Machine-learning estimates, not calculations

ML-predicted r2SCAN+rVV10 predicts that tetragonal BaS3(100) on tetragonal SnO2(110) has a work of separation of 1.39 J/m².
ML-predicted r2SCAN+rVV10 gives cubic RuAl(110) on TaN(11-20) [P-6m2] a work of separation of 3.98 J/m².
ML-predicted r2SCAN+rVV10 predicts that rhombohedral Bi3Se4(0001) on W(110) [Im-3m] has a work of separation of 2.21 J/m².
ML-predicted r2SCAN+rVV10 gives hexagonal Ta2GaC(0001) on monoclinic Zn2V2O7(110) (remark: this method failed a lab check: work of separation) a work of separation of 3.03 J/m².
ML-predicted r2SCAN+rVV10 predicts that Fm-3m Ag(100) on Pca21 ZrO2(100) (remark: this method failed a lab check: work of separation) has a work of separation of 0.68 J/m².
ML-predicted r2SCAN+rVV10 gives cubic Cu3Au(100) on orthorhombic ZrSi2(001) a work of separation of 3.13 J/m².
ML-predicted r2SCAN+rVV10 predicts that rhombohedral Ni3Se2(01-12) on cubic TmNiSb(100) (remark: this method failed a lab check: work of separation) has a work of separation of 1.66 J/m².
ML-predicted r2SCAN+rVV10 gives hexagonal Sc2O2S(0001) on orthorhombic BaI2(001) a work of separation of 0.28 J/m².
ML-predicted r2SCAN+rVV10 predicts that orthorhombic ZrPtGe(001) on orthorhombic CaAg(001) has a work of separation of 2.26 J/m².
ML-predicted r2SCAN+rVV10 gives tetragonal Ta5Ge3(110) on cubic K2Te(110) (remark: this method failed a lab check: work of separation) a work of separation of 0.99 J/m².
ML-predicted r2SCAN+rVV10 predicts that hexagonal Re(0001) on cubic MgAg(110) has a work of separation of 2.98 J/m².
ML-predicted r2SCAN+rVV10 predicts that I4/mmm MoSi2(101) on C2/m Pt3Si(11-1) has a work of separation of 3.79 J/m².
ML-predicted r2SCAN+rVV10 gives R-3m RbTmS2(10-11) on Pm-3m KMgF3(100) a work of separation of 0.44 J/m².
ML-predicted r2SCAN+rVV10 gives rhombohedral InSe(0001) on orthorhombic Rb2PtS2(001) a work of separation of 0.32 J/m².
ML-predicted r2SCAN+rVV10 gives P63/mmc NiSb(0001) on P63/mmc Ru(0001) a work of separation of 3.84 J/m².
ML-predicted r2SCAN+rVV10 gives orthorhombic NdBO3(011) on rhombohedral Al4C3(0001) a work of separation of 1.17 J/m².
ML-predicted r2SCAN+rVV10 gives hexagonal ThIr5(0001) on cubic ScB12(111) a work of separation of 6.47 J/m².
ML-predicted r2SCAN+rVV10 gives Mg(0001) on a Sr-terminated SrMoO3(001) (cubic perovskite type) substrate (remark: this method has passed no lab check, and failed one on pairs that react) a work of separation of 0.87 J/m².
ML-predicted r2SCAN+rVV10 predicts that cubic FeRh(111) on rhombohedral MoB2(10-11) has a work of separation of 4.42 J/m².
ML-predicted r2SCAN+rVV10 gives InSe(0001) [P63/mmc] on orthorhombic Ca2GeO4(100) a work of separation of 0.36 J/m².
ML-predicted r2SCAN+rVV10 predicts that cubic Ni(110) on cubic Pt(100) has a work of separation of 4.44 J/m².
ML-predicted r2SCAN+rVV10 gives Pnma TcP3(100) on I4/m Ba2CaWO6(101) a work of separation of 0.61 J/m².
ML-predicted r2SCAN+rVV10 gives Fm-3m LaH2(110) on Fm-3m HoN(100) (remark: this method failed a lab check: work of separation) a work of separation of 1.13 J/m².
ML-predicted r2SCAN+rVV10 predicts that P42/m PdS(101) on Fm-3m CdF2(110) has a work of separation of 0.76 J/m².